Compound & Theory & Remark & Estimated Tauc band gap [eV] \\
\hline
amorphous Y61Ta39 oxide & ML-r2SCAN with HSE06's shift & a learned potential made the glass; this method failed a lab check & 5.04 \\